Estimates for ideal, clean interfaces

## TaRu (101)/CrO$_2$ (110)
ML-r2SCAN+rVV10 results
work of separation: 3.88 J/m²

## LiCoO₂(0001) (R3̄m)/Li₂O(111) (Fm3̄m) junction
ML-r2SCAN+rVV10 results
work of separation: 1.57 J/m²

## V$_2$GaC (0001)/MoN (11$\bar{2}$0)
ML-r2SCAN+rVV10 results
work of separation: 5.15 J/m²

## Fm-3m PtIn2(111) on Cmcm SrSn(111)
ML-r2SCAN+rVV10 results
work of separation: 1.38 J/m²

## FePt (101)/Hf$_2$Te (100)
ML-r2SCAN+rVV10 results
work of separation: 2.67 J/m²

## SrH$_2$ (011)/GaSb (110)
ML-r2SCAN+rVV10 results
work of separation: 1.08 J/m²

## Tl(0001) on NbC(110) (rock salt structure)
ML-r2SCAN+rVV10 results
remark: this method has passed no lab check, and failed one on pairs that react
work of separation: 1.81 J/m²

## ZrIr$_3$ (111)/Co$_2$FeAl (100)
ML-r2SCAN+rVV10 results
work of separation: 4.48 J/m²

## Im-3m Na(110) on Pnma YScO3(110)
ML-r2SCAN+rVV10 results
remark: this method failed a lab check: work of separation
work of separation: 0.75 J/m²

## CaO$_2$ (001)/Si$_2$CN$_4$ (100)
ML-r2SCAN+rVV10 results
work of separation: 1.34 J/m²

## Ni$_3$B (001)/triclinic HfZrO$_4$ (101) [baddeleyite (-101)]
ML-r2SCAN+rVV10 results
remark: this method failed a lab check: work of separation
work of separation: 2.3 J/m²

## AlF$_3$ (10$\bar{1}$4)/CaO$_2$ (001)
ML-r2SCAN+rVV10 results
work of separation: 0.49 J/m²

## Cmcm NiB(010) on Fm-3m CoSi2(110)
ML-r2SCAN+rVV10 results
work of separation: 3.3 J/m²

## ZnIn$_2$Se$_4$ (100)/Pb$_2$ZrTiO$_6$ (110) [perovskite (100)]
ML-r2SCAN+rVV10 results
work of separation: 0.28 J/m²

## RuAl (100)/Sb$_2$Te$_3$ (0001)
ML-r2SCAN+rVV10 results
remark: this method failed a lab check: work of separation
work of separation: 3 J/m²

## Pm-3m ScPd3(111) on R-3m Ba3V2O8(0001)
ML-r2SCAN+rVV10 results
remark: this method failed a lab check: work of separation
work of separation: 1.01 J/m²

## P21/m Ta2Se3(10-1) on I4/mcm CoSn2(100)
ML-r2SCAN+rVV10 results
work of separation: 0.58 J/m²

## In$_4$Sn$_3$O$_{12}$ (100)/PrSF (001)
ML-r2SCAN+rVV10 results
work of separation: 0.92 J/m²

## VIr$_3$ (111)/K$_2$SiF$_6$ (111)
ML-r2SCAN+rVV10 results
remark: this method failed a lab check: work of separation
work of separation: 0.39 J/m²

## F-43m SiGe(110) on I4/mmm Ba2ZrO4(001)
ML-r2SCAN+rVV10 results
work of separation: 0.63 J/m²

## CoGe$_2$ (110)/PtSn (10$\bar{1}$1)
ML-r2SCAN+rVV10 results
work of separation: 2.45 J/m²

## ThIr$_5$ (10$\bar{1}$0)/AgAlSe$_2$ (110)
ML-r2SCAN+rVV10 results
remark: this method failed a lab check: work of separation
work of separation: 2.51 J/m²

## Ca (110)/CaSe (100)
ML-r2SCAN+rVV10 results
remark: this method failed a lab check: work of separation
work of separation: 0.55 J/m²

## Rh (111)/Ni$_3$N (11$\bar{2}$1)
ML-r2SCAN+rVV10 results
work of separation: 4.35 J/m²